Estimates, from a fitted model

Columns: ML-estimated band gap [eV]; ML-estimated bulk modulus [GPa]; ML-estimated Debye temperature Θ_D [K]; ML-estimated hardness [GPa]; ML-estimated high-frequency dielectric constant
Si0.988Al0.014Na0.0021Rb0.0049O2, 7.53, 50.0, 586, 12, 2.30
Cs3 Ga1 S1 Te3, 1.70, 14.8, 126, 0.9, 4.55
Sn₀.₈₆Al₀.₁₄O₂, 4.11, 216, 559, 13, 3.86
Be1 In2 S4, 2.77, 62, 280, 3.0, 5.9
Ga₁.₈Cu₀.₇S₂.₃, 2.31, 74, 341, 3.9, 6.4
Gd₁.₉₆Pr₀.₀₄Ir₂O₇, 0.63, 194, 385, 11, 7.3
As₃.₄In₀.₆Sn₇S₁₃, 1.43, 23.2, 203, 1.2, 9.2
Ge₀.₈₅Si₀.₁₅, 0.86, 78, 388, 7.5, 15.0